Surrogate-model predictions

Crystal  Functional  Remark  Result
In(101) on top of wurtzite-structured GaN(10−10)  ML-r2SCAN+rVV10  this method failed its lab check  interface separation energy 1.28 J/m^2
PtSe₂(0001)/Fe₂B(211) junction  ML-r2SCAN+rVV10  -  work of separation per unit area 1.38 J/m^2
BaF₂(110)/Cu₂SnS₃(010) junction  ML-r2SCAN+rVV10  -  work of separation per unit area 0.61 J/m^2
tetragonal MoO₂(100)/VTc(111) junction  ML-r2SCAN+rVV10  -  work of separation per unit area 2.93 J/m^2
I41/amd WB(001) on Pm-3m MgAu(110)  ML-r2SCAN+rVV10  -  work of separation per unit area 2.46 J/m^2
MgAu(111)/Na₂Se(111) junction  ML-r2SCAN+rVV10  this method failed a lab check: work of separation  work of separation per unit area 0.94 J/m^2
Au(100)/Ni₂B(101) junction  ML-r2SCAN+rVV10  -  work of separation per unit area 2.97 J/m^2
HfC(100)/V₃B₄(001) junction  ML-r2SCAN+rVV10  -  work of separation per unit area 3.76 J/m^2